Machine-learning estimates, not calculations

We ran ML-predicted HSE06 on Fe in interstitial configuration carrying total charge +3 in zinc-blende ZnTe and found that its migration barrier is 0.78 eV.

When a complex of indium in place of one magnesium atom and a lithium atom occupying a magnesium site in rock-salt MgO is calculated with ML-predicted HSE06 (remark: shallow levels aren't counted), the 0/-1 level relative to the VBM is 6.5 eV.

We ran ML-estimated HSE06 on the B-on-Ga substitution directly beside the La_Ga substitutional defect in wurtzite GaN and found that its equilibrium binding energy at the conduction band's bottom is 0.57 eV.

When a nearest-neighbor pair of a vacancy on the Ga site and Si at an O site in crystalline InGaZnO4, with Ga and Zn ordered in rows is calculated with ML-HSE06 (remark: shallow levels aren't counted), the (+3/+2) level measured from the valence band maximum is 1.61 eV.

We ran surrogate HSE06 on S occupying one C site directly beside the Bi_C substitutional defect in 4H-SiC and found that its binding energy evaluated at mid-gap is -0.76 eV.

We ran estimated HSE06 on Cd on Zn's site next to Sr on Zn's site in zincite (ZnO) and found that its pair binding energy for a Fermi level at the valence band's top is 0.03 eV.

We ran surrogate HSE06 on C in place of one O atom next to S at an O site in bixbyite In2O3 (remark: shallow levels aren't counted) and found that its ε(+6/+4) − E_V is 1.19 eV.

We ran surrogate HSE06 on one As atom in place of a host Be atom and K at an interstitial site side by side in wurtzite BeO (remark: shallow levels aren't counted) and found that its thermodynamic charge transition level (+2/0) from the valence band is 5.01 eV.

We ran ML-estimated HSE06 on migration of interstitial Te in Si3N4 (space group P63/m) (β-phase, charge +2) and found that its rate-limiting migration barrier is 0.27 eV.

When the Cu_Ge substitutional defect next to substitutional P on the Ge site in diamond-cubic Ge (space group Fd-3m) is calculated with surrogate HSE06 (remark: shallow levels aren't counted), the position of the 0/-2 level above the VBM is 0.34 eV.

We ran estimated HSE06 on Mo on W's site next to Te on Se's site in 2H-WSe2 (space group P63/mmc) and found that its neutral-state association energy is -0.1 eV.

When Zn_Ga bound to a nearest-neighbour Ga vacancy, q = -3 in Ga2O3 (β-phase) is calculated with surrogate r2SCAN, the kinetic barrier to long-range diffusion is 2.09 eV.

We ran ML-HSE06 on a complex of Mg on the Ga sublattice and a single Mo atom replacing Ga at nearest-neighbour separation in In0.5Ga0.5As, with In and Ga in alternate (001) planes (the real alloy is mostly random) and found that its binding energy associated with Mg_Ga(-1) + Mo_Ga(+1) → Mg_Ga–Mo_Ga(0) is 0.27 eV.

We ran ML-estimated HSE06 on the P_O-Cl_i pair in rutile TiO2 and found that its reaction energy gain for P_O(+1) + Cl_i(+1) → P_O–Cl_i(+2) is 0.77 eV.

When the V_Al-Mn_i complex in α-Al2O3 is calculated with estimated HSE06 (remark: shallow levels aren't counted), the +3/+2 ionization level above the VBM is 0.95 eV.

When Sc on Si's site next to interstitial Na in α-quartz SiO2 is calculated with ML-estimated HSE06 (remark: shallow levels aren't counted), the transition level above valence band (+1/0) is 0.67 eV.

We ran ML-estimated HSE06 on S in place of one P atom beside substitutional Cl on the P sublattice in zinc-blende InP and found that its binding energy (positive if they attract) (Fermi level at the valence band's top) is -0.51 eV.

When Se migration by the interstitial mechanism in ZrO2 (space group P42/nmc) (tetragonal, charge +6) is calculated with estimated r2SCAN, the migration energy is 2.92 eV.

We ran surrogate HSE06 on the Cu_O-Co_i pair in cuprite Cu2O and found that its energy lowering upon pairing, Cu_O(+1) + Co_i(+2) → Cu_O–Co_i(+3) is -0.01 eV.

We ran surrogate HSE06 on Lu on the Si sublattice adjacent to Sn on the Zr sublattice in ZrSiO4 (space group I41/amd) and found that its neutral-state association energy is 0.42 eV.

We ran ML-predicted HSE06 on a complex of a single Ca atom replacing B and Ga on the B sublattice at nearest-neighbour separation in h-BN and found that its binding energy for all-neutral constituents is 0.57 eV.

We ran ML-predicted HSE06 on the nearest-neighbour pair of an extra C atom between lattice sites and Ta on the La sublattice in hexagonal La2O3 (remark: shallow levels aren't counted) and found that its transition level for -2/-3 relative to the VBM is 5.22 eV.

We ran estimated HSE06 on the nearest-neighbour configuration of Sn substituting for B and the Si_B substitutional defect in zinc-blende BAs (remark: shallow levels aren't counted) and found that its transition level above valence band (+2/+1) is 1.72 eV.

We ran ML-estimated HSE06 on W at a site normally held by Hf adjacent to Na at a site normally held by Hf in monoclinic HfO2 and found that its association energy for Na_Hf(-3) + W_Hf(-1) → Na_Hf–W_Hf(-4) is -0.59 eV.

When substitutional In on the Ga sublattice paired with Sc substituting for Ga in zinc-blende GaAs is calculated with ML-estimated HSE06, the pair binding energy (In_Ga(0) + Sc_Ga(0) → In_Ga–Sc_Ga(0)) is -0.01 eV.

We ran surrogate HSE06 on a nearest-neighbor pair of C in place of one Sb atom and C replacing a Sb atom in zinc-blende GaSb (space group F-43m) and found that its neutral binding energy is -0.55 eV.

We ran surrogate HSE06 on substitutional In on the Ga site as a nearest neighbour of the F_i defect in zinc-blende GaP and found that its pair binding energy (In_Ga(0) + F_i(+1) → In_Ga–F_i(+1)) is -0.03 eV.

We ran surrogate HSE06 on the Cl interstitial and Te at a site normally held by O on neighbouring sites in bixbyite Sc2O3 (remark: shallow levels aren't counted) and found that its energy of the +1/0 transition below the conduction band bottom is 2.53 eV.

When vacancy-mediated N_Ti (V_Ti partner) in C54 TiSi2 is calculated with ML-predicted r2SCAN, the rate-limiting migration barrier is 3.97 eV.

We ran surrogate r2SCAN on the +3 state of Au atom at an interstitial site in CaF2 (fluorite-type) and found that its long-range migration barrier is 2.2 eV.

We ran ML-predicted r2SCAN on the 0 state of diffusing W interstitials in YOF (space group R-3m) (rhombohedral) and found that its energy barrier for diffusion (excluding formation) is 1.64 eV.

We ran ML-predicted HSE06 hybrid DFT on interstitial vanadium diffusion in tetragonal SnO (q = +3) and found that its migration barrier is 0.98 eV.